Estimates, from a fitted model

# ML-estimated phononic thermal conductivity [W/(m K)]; ML-estimated thermal conductivity κ [W m⁻¹ K⁻¹]; ML-estimated formation energy [eV/atom]
Na<sub>5</sub>In<sub>2</sub>Sb<sub>6</sub>, 0.65 0.98 -0.34
Ba<sub>5</sub>Ru<sub>2</sub>Sb<sub>6</sub>, 1.0 0.87 -0.83
EuAgSb<sub>0.2</sub>P<sub>0.8</sub>, 1.3 1.40 -0.87
HgS<sub>0.43</sub>Se<sub>0.57</sub>, 0.51 0.80 -0.23
NdTiIn, 4.9 2.93 -0.41
CoBiTe, 2.7 2.81 -0.15
RuGe<sub>0.15</sub>Sb<sub>2</sub>Te<sub>0.85</sub>, 1.3 2.04 -0.29
ZnTi(CoSb)<sub>2</sub>, 3.3 10.7 -0.39
ZrOs2Ge2 [I4/mmm], 6.9 10.2 -0.43
Mg<sub>0.8</sub>Pd<sub>0.2</sub>CuP, 1.7 4.37 -0.46
ReO<sub>0.2</sub>Te<sub>0.8</sub>S, 11 5.3 -0.48
CoSbV<sub>0.425</sub>Nb<sub>0.425</sub> [F-43m, No. 216], 3.9 4.05 -0.30
Si<sub>3</sub>PN<sub>3</sub>, 80 31.6 -1.02
Na<sub>3</sub>Sm<sub>3</sub>V<sub>4</sub>O<sub>16</sub>, 2.0 2.31 -2.89
Si0.05Sn0.95Te, 1.9 2.04 -0.29
Fe(CuS)<sub>3</sub>, 3.1 2.29 -0.38